Estimated by a model fitted to DFT

| formula | method | remark | result |
|---|---|---|---|
| Ba(110) deposited on LiTaO3(11−20) | ML-estimated r2SCAN+rVV10 | this method failed a lab check: a work of adhesion's change between two substrates | ideal work of separation (W_sep) 1.36 J m-2 |
| Fm-3m TaC(100) on Fd-3m Lu2Ti2O7(100) | ML-estimated r2SCAN+rVV10 | this method failed a lab check: work of separation | separation work 1.25 J m-2 |